ML estimates for possibly hypothetical materials (not simulated directly).

When CoC4O4·6H2O (space group P21/c) is calculated with ML-r2SCAN+U, the B0 is 29.6 GPa.
When melt-quenched amorphous aluminum lanthanum oxynitride (La/(Al+La) = 0.27, N/(N+O) = 0.22) is calculated with ML-r2SCAN+rVV10 (remark: a learned potential made the glass), the E is 122 GPa.
When melt-quenched amorphous silicon lanthanum aluminum oxynitride (La/(Si+La+Al) = 0.21, Al/(Si+La+Al) = 0.03, N/(N+O) = 0.26) is calculated with ML-r2SCAN+rVV10 (remark: a learned potential made the glass), the E is 99 GPa.
When HgMg2Rb2K6Fr4S6 (space group #166) is calculated with ML-r2SCAN+rVV10, the formation energy is -1.11 eV atom⁻¹.
When a film of F-43m ZnTe(110) on C2/c LuNbO4(22-1) is calculated with ML-r2SCAN+rVV10 (remark: this method failed a lab check), the work of separation per unit area is 0.49 J m-2.
We ran ML-DFT-HSE06 on FrCoCl3 (space group P63/mmc) and found that its predicted VBM–CBM gap is 4.28 eV.
When the (001) face of Zn3Fe (space group #59) is calculated with ML-DFT-r2SCAN, the γ_surf is 1.19 J m-2.
We ran ML-DFT-r2SCAN on the (22-1) face of ordered K1.5Li0.5HfS3 (space group #12) and found that its γ_surf is 0.40 J m-2.
When the (100) face of FeNb2B2 (space group #127) is calculated with an ML model of the study of adsorption in HSE06+D4 (starting from r2SCAN's structures), the E_ads(N) from HSE06+D4 is -2.21 eV.
We ran ML-DFT-HSE06 on a vanadium vacancy in ZnV2O6 (zinc metavanadate) (space group #12) (remark: further charges may be stable) and found that its (0/-) CTL above the VBM is 1.73 eV.
We ran ML-DFT-r2SCAN on NbH14C2NO2 (space group #5) and found that its εs is 5.15.
We ran ML-r2SCAN+rVV10 with HSE06 band edges on I-4 Cu2ZnSnS4(100) on Pnma Na2S5(001) and found that its VBO (Cu2ZnSnS4 − Na2S5) is 0.25 eV.